Surrogate-model predictions:

When CsGdBeTe3 (space group P1) is calculated with ML-DD-RSH-CAM with spin-orbit coupling, the estimated band gap is 2.4 eV. We ran ML-DFT-HSE06 on Ag$_{4}$Hg$_{5}$Se (space group Pmmn) and found that its estimated band gap is 0.0 eV. We ran ML-DFT-HSE06 on SrYScWO$_{6}$ (space group P1) and found that its estimated band gap is 1.5 eV. We ran ML-DFT-HSE06 on Ba$_{4}$BiSe$_{2}$ (space group I4$_{1}$/amd) and found that its estimated band gap is 0.0 eV. When Ti$_{6}$Nb$_{6}$GePb$_{5}$O$_{33}$ (space group P4mm) is calculated with ML-DFT-HSE06, the estimated band gap is 2.8 eV. When Gd$_{7}$Zr$_{8}$O$_{26}$ (space group P1) is calculated with ML-DFT-HSE06, the estimated band gap is 2.0 eV. When BaMnSn$_{4}$Te$_{2}$Se$_{4}$ (space group C2) is calculated with ML-HSE06+D3, the estimated band gap is 1.2 eV. When Cu$_{2}$GeSeTe$_{2}$ (space group Imm2) is calculated with ML-DFT-HSE06, the estimated band gap is 0.0 eV. We ran ML-DFT-HSE06 on Cu$_{6}$Tc$_{5}$O$_{16}$ (space group C2) and found that its estimated band gap is 1.5 eV. When Cd$_{2}$OTe (space group P2$_{1}$) is calculated with ML-DD-r2SCANH with spin-orbit coupling, the estimated band gap is 0.8 eV. We ran ML-DFT-HSE06 on Ba4Cu2Sc2O9 (space group I4/mmm) and found that its estimated band gap is 2.3 eV. When InBP$_{2}$ (space group I$\bar{4}$2d) is calculated with ML-DFT-HSE06, the estimated band gap is 1.7 eV.